Estimates from a network trained on simulations for known or invented materials (not calculations).

[ML-HSE06 hybrid DFT] Ca3BiN (space group Pm-3m), Na on Ca's site (remark: further charges may be stable): (1+/0) donor level above the valence band = 0.0 eV
[an ML model of the study of adsorption in HSE06+D4 (starting from r2SCAN's structures)] CuSi2V (space group P4/nmm), (110) surface: HSE06+D4 adsorption energy of hydrogen = -0.5 eV